Neural-network predictions for materials that may not exist (not calculations):

Al3BiCrO12V2 (P21, #4); ML-r²SCAN+U shifted to the HSE06 gap; birefringence Δn at long wavelengths: 0.105
ZnRbF6 (P21/c); ML-r²SCAN shifted to the HSE06 gap; birefringence Δn at long wavelengths: 0.59
calcium cerium thorium phosphide (Ca3Ce2ThP6) (C2/m, #12); ML-r²SCAN+rVV10 shifted to the HSE06 gap; birefringence Δn at long wavelengths: 0.30
calcium indium gallium oxide (CaInGaO4) (Cmcm, #63); ML-r²SCAN shifted to the HSE06 gap; birefringence Δn at long wavelengths: 0.059
GdCo2O4 (C2/c); ML-r²SCAN shifted to the HSE06 gap; birefringence Δn at long wavelengths: 0.179
Cl2IInPb (P1, #1); ML-r²SCAN+rVV10 shifted to the HSE06 gap; birefringence Δn at long wavelengths: 0.133
Ba4Ca2O22SrW5 (P-1, #2); ML-r²SCAN shifted to the HSE06 gap; birefringence Δn at long wavelengths: 0.055
bismuth tin selenide (Bi2SnSe4) (Cmcm, #63); ML-r²SCAN+rVV10 shifted to the HSE06 gap; birefringence Δn at long wavelengths: 0.38